formula  space group  system  functional  remark  result
Cl4Fr2Te  No. 139  -  ML-r2SCAN+rVV10  -  predicted band-gap energy 2.29 eV
NaTlSe  Pnma  F on Se's site, in the growth that favours it most  ML-r2SCAN+rVV10 with HSE06 band edges  further charges may be stable  defect formation energy with EF halfway between the VBM and CBM 1.09 eV
melt-quenched amorphous silicon tantalum aluminum oxynitride (Ta/(Si+Ta+Al) = 0.2, Al/(Si+Ta+Al) = 0.15, N/(N+O) = 0.22)  -  -  ML-r²SCAN  a learned potential made the glass  energy of formation per atom -2.44 eV atom⁻¹
melt-quenched amorphous Ta0.06As0.18Se0.76  -  -  ML-r2SCAN+rVV10  a learned potential made the glass  density 4.53 g/cm³